ML-r2SCAN+U gives rhombohedral CaNi(CO₃)₂ in R3̄m a predicted derivative of the smallest direct gap with respect to ln V of -3.03 eV. ML-r2SCAN+U gives monoclinic Sr₂WF₈ in C2/m a predicted derivative of the smallest direct gap with respect to ln V of -0.03 eV. ML-r²SCAN gives Ca2Ir(OH)8 in P21/c a predicted derivative of the smallest direct gap with respect to ln V of 0.69 eV. ML-r²SCAN predicts that monoclinic Ba₂RaTc₃Cl₁₂F₆ in Pm has a predicted derivative of the smallest direct gap with respect to ln V of 0.46 eV. ML-r²SCAN predicts that Ca2MgBi3O6F3 in Cc has a predicted derivative of the smallest direct gap with respect to ln V of 1.86 eV. ML-r2SCAN+U gives Ca2CoScO6 in P21/c a predicted derivative of the smallest direct gap with respect to ln V of -0.23 eV. ML-r2SCAN+rVV10 gives C6H4CoN4O2 in P212121 a predicted derivative of the smallest direct gap with respect to ln V of 0.44 eV. ML-r²SCAN gives monoclinic Cu₂ZrS₃ in P2₁/m a predicted derivative of the smallest direct gap with respect to ln V of 1.39 eV. ML-r2SCAN+rVV10 predicts that orthorhombic ordered Bi₂Te₁.₅S₁.₅ in Cmce has a predicted derivative of the smallest direct gap with respect to ln V of 3.01 eV. ML-r²SCAN gives triclinic zinc metasilicate in P1̄ a predicted derivative of the smallest direct gap with respect to ln V of -2.48 eV. ML-r2SCAN+rVV10 gives rhombohedral Ag₃Bi₃TiS₈ in R3̄m a predicted derivative of the smallest direct gap with respect to ln V of 3.09 eV. ML-r²SCAN predicts that Na4VO4(OH) in Pnma has a predicted derivative of the smallest direct gap with respect to ln V of -0.31 eV.